formula  theory  remark  Young modulus [GPa]
glassy (Al₀.₇₁Ga₀.₂₉)₂O₃  ML-r²SCAN+rVV10  a learned potential made the glass  148
amorphous Si61Al39 oxynitride with 54% N  ML-r²SCAN+rVV10  a learned potential made the glass  185
melt-quenched amorphous iron-nickel-boron (86 at.% Fe, 6 at.% Ni and 8 at.% B)  ML-r2SCAN  a learned potential made the glass; the modulus is about 15% above a fully relaxed glass's  150
glassy Si-Bi-O (cation ratio Si:Bi = 63:37)  ML-r²SCAN+rVV10  a learned potential made the glass  55
glassy tungsten-indium-selenium-sulfur (50 at.% W, 26 at.% In, 18 at.% Se and 6 at.% S)  ML-r²SCAN+rVV10  a learned potential made the glass  77
glassy (Zr₀.₅₂Hf₀.₃Si₀.₁₈)O₂  ML-r²SCAN+rVV10  a learned potential made the glass  126
glassy aluminum-antimony-selenium (20 at.% Al, 13 at.% Sb and 67 at.% Se)  ML-r²SCAN+rVV10  a learned potential made the glass  23.4
glassy Nb-Ge-Sn-Sc-O (cation ratio Nb:Ge:Sn:Sc = 68:14:10:8)  ML-r²SCAN+rVV10  a learned potential made the glass  73
glassy Ba-Al-Hf-O (cation ratio Ba:Al:Hf = 49:30:21)  ML-r²SCAN+rVV10  a learned potential made the glass  62
glassy germanium-antimony-selenium (34 at.% Ge, 31 at.% Sb and 35 at.% Se)  ML-r²SCAN+rVV10  a learned potential made the glass  32.3
amorphous La97Ba3 oxide  ML-r²SCAN+rVV10  a learned potential made the glass  72
glassy SiC₀.₈₁₈ (mass density 2.662 g cm⁻³)  ML-r²SCAN+rVV10  a learned potential made the glass  237